Machine-learning estimates, not calculations

## rutile GeO2, Zn substituting for Ge beside Se at an O site
estimated HSE06 results
binding energy when E_F lies at the valence band's top: 3.7 eV

## monoclinic HfO2, Li_i-Li_i pair
ML-predicted HSE06 results
association energy for Li_i(+1) + Li_i(+1) → Li_i–Li_i(+2): -0.1 eV

## CaF2 (Fm-3m), nearest-neighbour configuration of N at a site normally held by F and the Sr_Ca substitutional defect
surrogate HSE06 results
fixed-charge binding energy (q = +2): 0.35 eV

## β-Ga2O3, F in place of one O atom paired with a Be atom at an interstitial site
ML-HSE06 results
binding energy (attraction positive) for F_O(+1) + Be_i(0) → F_O–Be_i(+1): 0.26 eV